* Sr<sub>2</sub>Cs<sub>2</sub>SbP (P4mm), (102) surface plane, from the bulk band edges: ML-r2SCAN+rVV10 VBM depth below vacuum 2.62 eV
* Pt<sub>2</sub>Pd<sub>2</sub>Br<sub>3</sub>Cl<sub>3</sub>F<sub>10</sub> (P2<sub>1</sub>/m), (100) surface plane, from the bulk band edges: ML-r2SCAN VBM depth below vacuum 7.71 eV
* AlSc<sub>2</sub>Cu<sub>3</sub>O<sub>6</sub> (P-3m1), (0001) surface plane, from the bulk band edges: ML-r2SCAN VBM depth below vacuum 4.63 eV
* AgSr<sub>2</sub>O<sub>3</sub>Cl (P4/nmm), (100) surface plane, from the bulk band edges: ML-r2SCAN VBM depth below vacuum 4.54 eV
* Mg4SnO5 (C2/m), (131) surface, from the bulk band edges: ML-r2SCAN VBM depth below vacuum 3.51 eV
* Ca2Al2InGaSe8 (P2_1, no. 4), (10-1) slab, from the bulk band edges: ML-HSE06 VBM depth below vacuum 6.55 eV
* SnPO3Cl3 (P-1), (103) surface, from the bulk band edges: ML-HSE06 VBM depth below vacuum 8.93 eV
* Ag<sub>9</sub>Li<sub>2</sub>KTe<sub>6</sub> (P2<sub>1</sub>/c), (010) surface plane, from the bulk band edges: ML-HSE06 VBM depth below vacuum 4.84 eV
* CrCaP<sub>2</sub>O<sub>7</sub> (P-1), (101) surface plane, from the bulk band edges: ML-r2SCAN+U VBM depth below vacuum 5.22 eV
* DyLiCs<sub>2</sub>Br<sub>6</sub> (Fm-3m), (110) surface plane, from the bulk band edges: ML-r2SCAN+rVV10 (remark: 4f levels left out) VBM depth below vacuum 7.25 eV
* Zr<sub>2</sub>Ca<sub>3</sub>TeSe<sub>6</sub> (Fm-3m), (211) surface plane, from the bulk band edges: ML-r2SCAN+rVV10 VBM depth below vacuum 5.14 eV
* TeAs<sub>2</sub>O<sub>7</sub> (P2<sub>1</sub>), (001) surface plane, from the bulk band edges: ML-r2SCAN+U VBM depth below vacuum 8.46 eV
* Fe<sub>2</sub>NbMn<sub>2</sub>ScO<sub>8</sub> (Cmmm), (113) surface plane, from the bulk band edges: ML-r2SCAN+U VBM depth below vacuum 4.52 eV
* MnSeO4 (Cmcm), (011) surface, from the bulk band edges: ML-HSE06 VBM depth below vacuum 8.31 eV
* Pb<sub>2</sub>Ga<sub>2</sub>RbCsS<sub>8</sub> (P2<sub>1</sub>/c), (010) surface plane, from the bulk band edges: ML-HSE06 VBM depth below vacuum 5.70 eV
* YLuKSbO<sub>6</sub> (C2), (10-2) surface plane, from the bulk band edges: ML-r2SCAN VBM depth below vacuum 5.82 eV
* As<sub>2</sub>S<sub>3</sub> (diarsenic trisulfide) (C2/m), (001) surface plane, from the bulk band edges: ML-r2SCAN+rVV10 VBM depth below vacuum 5.36 eV
* rhombohedral gallium trifluoride, (0001) surface plane, from the bulk band edges: ML-HSE06 VBM depth below vacuum 12.06 eV
* Sr2NbN3 (C2/c), (010) surface, from the bulk band edges: ML-r2SCAN VBM depth below vacuum 2.52 eV
* Si2P2Se6 (P21/c), (10-2) surface, from the bulk band edges: ML-HSE06 VBM depth below vacuum 6.18 eV
* Ga<sub>2</sub>NiAs<sub>2</sub>O<sub>7</sub> (R32), (0001) surface plane, from the bulk band edges: ML-r2SCAN VBM depth below vacuum 5.95 eV
* AmFrF<sub>6</sub> (R-3), (11-20) surface plane, from the bulk band edges: ML-r2SCAN VBM depth below vacuum 8.48 eV
* AlVO4 (I41/a), (101) surface, from the bulk band edges: ML-HSE06 VBM depth below vacuum 8.64 eV
* LaAsS (Pnma), (101) surface plane, from the bulk band edges: ML-r2SCAN VBM depth below vacuum 3.86 eV